# Estimates from a network trained on simulations for possibly hypothetical materials (not calculations)

When the Ir(001)/calcite-structured MgCO₃(10−14) interface is calculated with ML-r²SCAN+rVV10 with HSE06 band edges, the n-type SBH is 3.3 eV.

When the Ir(001)/lithium niobate-structured LiTaO₃(11−20) interface is calculated with ML-r²SCAN+rVV10 with HSE06 band edges, the n-type SBH is 1.9 eV.

When the Ir(001)/monoclinic tungsten trioxide-structured WO₃(−101) interface is calculated with ML-r²SCAN+rVV10 with HSE06 band edges, the n-type SBH is 0.1 eV.

When the Zr(0001)/orthorhombic perovskite-structured CaTiO₃(001) interface is calculated with ML-r²SCAN+rVV10 with HSE06 band edges, the n-type SBH is 0.0 eV.

When the Au(001)/baryte-structured BaSO₄(100) interface is calculated with ML-r²SCAN+rVV10 with HSE06 band edges, the n-type SBH is 3.9 eV.

We ran ML-r²SCAN+rVV10 with HSE06 band edges on the Pt₃Sn(111)/Ca-terminated orthorhombic perovskite-structured CaSnO₃(010) interface and found that its n-type SBH is 1.1 eV.

We ran ML-r²SCAN+rVV10 with HSE06 band edges on Bi(0001) on In2O3(0001) (corundum structure) and found that its n-type SBH is 0.0 eV.

When the Ca(001)/zabuyelite-structured Li₂CO₃(001) interface is calculated with ML-r²SCAN+rVV10 with HSE06 band edges, the n-type SBH is 1.4 eV.

We ran ML-r²SCAN+rVV10 with HSE06 band edges on Ti(0001) on KCl(110) (rock salt structure) and found that its n-type SBH is 1.2 eV.

When the Cd(0001)/SiO₂(111) (α-cristobalite type) interface is calculated with ML-r²SCAN+rVV10 with HSE06 band edges, the n-type SBH is 4.6 eV.

We ran ML-r²SCAN+rVV10 with HSE06 band edges on Sr(111) on GaN(11−20) (wurtzite structure) and found that its n-type SBH is 1.0 eV.

We ran ML-r²SCAN+rVV10 with HSE06 band edges on Os(0001) on Bi2O3(−101) (bismite structure) and found that its n-type SBH is 1.6 eV.

We ran ML-r²SCAN+rVV10 with HSE06 band edges on the Zr(0001)/lithium niobate-structured LiNbO₃(11−20) interface and found that its n-type SBH is 0.7 eV.

When the CuZn(110)/rutile-structured SnO₂(110) interface is calculated with ML-r²SCAN+rVV10 with HSE06 band edges, the n-type SBH is -0.2 eV.

We ran ML-r²SCAN+rVV10 with HSE06 band edges on the Pt(001)/berlinite-structured AlPO₄(10−12) interface and found that its n-type SBH is 3.7 eV.

When RuAl(110) on LiGaO2(100) (β-NaFeO2 structure) is calculated with ML-r²SCAN+rVV10 with HSE06 band edges, the n-type SBH is 1.6 eV.

When the RuAl(110)/SiC(10−10) (4H type) interface is calculated with ML-r²SCAN+rVV10 with HSE06 band edges, the n-type SBH is 1.7 eV.

When the Pt₃Sn(111)/X1 oxyorthosilicate-structured La₂SiO₅(100) interface is calculated with ML-r²SCAN+rVV10 with HSE06 band edges, the n-type SBH is 3.4 eV.

We ran ML-r²SCAN+rVV10 with HSE06 band edges on the CuAu(101)/rutile-structured ZnF₂(110) interface and found that its n-type SBH is 1.5 eV.

We ran ML-r²SCAN+rVV10 with HSE06 band edges on Ni(001) on LaOBr(001) (matlockite structure) and found that its n-type SBH is 1.4 eV.

When the CuAu(101)/Hf-terminated orthorhombic perovskite-structured SrHfO₃(101) interface is calculated with ML-r²SCAN+rVV10 with HSE06 band edges, the n-type SBH is 2.9 eV.

We ran ML-r²SCAN+rVV10 with HSE06 band edges on Pd(111) on Li2SiO3(100) (lithium metasilicate structure) and found that its n-type SBH is 4.0 eV.

When Tl(0001) on BeAl2O4(100) (olivine structure) is calculated with ML-r²SCAN+rVV10 with HSE06 band edges, the n-type SBH is 4.8 eV.

We ran ML-r²SCAN+rVV10 with HSE06 band edges on the Ir(001)/rock salt-structured LiF(110) interface and found that its n-type SBH is 6.4 eV.

When Ir(111) on SrHfO3(001) (orthorhombic perovskite structure) is calculated with ML-r²SCAN+rVV10 with HSE06 band edges, the n-type SBH is 2.6 eV.

When the Mg(0001)/Si-terminated X1 oxyorthosilicate-structured La₂SiO₅(010) interface is calculated with ML-r²SCAN+rVV10 with HSE06 band edges, the n-type SBH is 1.3 eV.

We ran ML-r²SCAN+rVV10 with HSE06 band edges on the Ru(0001)/Ga₂O₃(010) (β-gallia type) interface and found that its n-type SBH is 1.1 eV.

We ran ML-r²SCAN+rVV10 with HSE06 band edges on the Ir(111)/scheelite-structured HfGeO₄(001) interface and found that its n-type SBH is 2.4 eV.

When V(110) on SiC(11−20) (4H structure) is calculated with ML-r²SCAN+rVV10 with HSE06 band edges, the n-type SBH is 1.3 eV.

When Y(0001) on Zr-ended CaZrO3(010) (orthorhombic perovskite structure) is calculated with ML-r²SCAN+rVV10 with HSE06 band edges, the n-type SBH is 0.9 eV.

When Bi(0001) on Hf-ended SrHfO3(101) (orthorhombic perovskite structure) is calculated with ML-r²SCAN+rVV10 with HSE06 band edges, the n-type SBH is 3.2 eV.

When In(101) on MgAl2O4(001) (spinel structure) is calculated with ML-r²SCAN+rVV10 with HSE06 band edges, the n-type SBH is 3.0 eV.